Surrogate-model predictions

Within estimated r2SCAN, vacancy-assisted Se on N sites (with V_N) carrying total charge -2 in AlN (space group P63mc) (wurtzite) is found to have an activation energy for migration of 5.02 eV.
Within ML-predicted r2SCAN, the Fe interstitial in charge state +2 in HfSiO4 (space group I41/amd) (zircon-type) is found to have a long-range migration barrier of 0.56 eV.
Within ML-estimated HSE06, Te substituting for O with Fe occupying one Zr site as its nearest neighbour in HfZrO4 (space group Pc) (an ordered alloy) is found to have a pair binding energy at total charge +3 of 2.17 eV.
P on B's site next to Sn on B's site in BN (space group F-43m) was studied in ML-estimated HSE06, where its binding energy (positive if they attract) (Fermi level at the conduction band's bottom) equals 1.59 eV.
A nearest-neighbor pair of a gallium vacancy and sodium at a gallium site in α-GaN was studied in estimated HSE06, where its Fermi-level-dependent binding energy at the valence band's top equals 2.53 eV.
Bismuth replacing a silicon atom next to palladium substituting for silicon in Si-I was studied in ML-predicted HSE06, where its binding energy of the +1 complex equals 0.22 eV.
Within ML-estimated HSE06, a nearest-neighbor pair of an extra, interstitial Cu atom and interstitial Cu in 3C-SiC (space group F-43m) (remark: shallow levels aren't counted) is found to have a transition level for +2/0 relative to the VBM of 1.56 eV.
Within ML-predicted HSE06, Ga atom at an interstitial site in charge state +3 in bixbyite In2O3 is found to have a migration enthalpy of 1.06 eV.
Within ML-estimated r2SCAN, the Mn interstitial carrying total charge +1 in InGaAs2 (ordered zinc-blende) is found to have a migration barrier of 0.39 eV.
Within estimated HSE06, the V_P-K_i pair in zinc-blende InP (space group F-43m) is found to have a fixed-charge binding energy for v_P(+1) + K_i(+1) → v_P–K_i(+2) of 0.16 eV.
Within ML-estimated HSE06, substitutional Ga on the Y sublattice paired with Si at an Y site in bixbyite Y2O3 is found to have a binding energy, neutral complex from neutral partners of 0.72 eV.
Within ML-HSE06, the Mo_Ga-Si_Ga pair in β-Ga2O3 (space group C2/m) is found to have a binding energy when E_F lies at mid-gap of -0.33 eV.
Within estimated HSE06, Si on La's site next to interstitial H in hexagonal La2O3 (space group P-3m1) (remark: shallow levels aren't counted) is found to have a transition level above valence band (+2/0) of 3.14 eV.
The nearest-neighbour configuration of the Te-on-O substitution and one Na atom in an interstitial position in monoclinic HfO2 (space group P21/c) was studied in estimated HSE06, where its binding energy with pair and constituents neutral equals 0.48 eV.
The C_i defect paired with an interstitial Co atom at nearest-neighbour distance in θ-Al2O3 was studied in surrogate HSE06 (remark: shallow levels aren't counted), where its transition level above valence band (+5/+4) equals 0.04 eV.
The Ga_Si-Sn_Si complex in alpha-quartz SiO2 was studied in ML-predicted HSE06, where its fixed-charge binding energy (q = -2) equals -1.11 eV.
Within ML-predicted HSE06, the Cu_i-N_i pair in rutile SnO2 (space group P42/mnm) is found to have a binding energy for Cu_i(+1) + N_i(+1) → Cu_i–N_i(+2) of 0.41 eV.
The Ga_Ge-La_Ge pair in quartz-type GeO2 was studied in ML-estimated HSE06, where its complex binding energy, Ga_Ge(0) + La_Ge(0) → Ga_Ge–La_Ge(0) equals 1.43 eV.
Zr_Ga bound to a nearest-neighbour Ga vacancy in charge state +1 in zinc-blende GaSb was studied in ML-r2SCAN, where its energy barrier for diffusion (excluding formation) equals 1.99 eV.
Boron in place of one zinc atom paired with a hydrogen interstitial in zinc-blende ZnTe was studied in estimated HSE06 (remark: shallow levels aren't counted), where its energy of the +2/0 transition above the valence band top equals 0.57 eV.
Within ML-estimated HSE06, the Ni interstitial as a nearest neighbour of S on the Te sublattice in zinc-blende CdTe is found to have a binding energy of the pair in charge state 0 of 0.22 eV.
Within estimated HSE06, a Nb atom occupying a Sc site paired with a Se atom occupying an O site in bixbyite Sc2O3 (remark: shallow levels aren't counted) is found to have a ε(+2/+1) − E_V of 3.68 eV.
Nb on Zr's site next to W on Zr's site in monoclinic ZrO2 was studied in ML-predicted HSE06, where its neutral complex dissociation energy equals 0.09 eV.
A complex of an extra, interstitial hydrogen atom and a nickel interstitial in diamond was studied in ML-HSE06, where its binding energy (positive if they attract) (H_i(0) + Ni_i(+1) → H_i–Ni_i(+1)) equals 1.19 eV.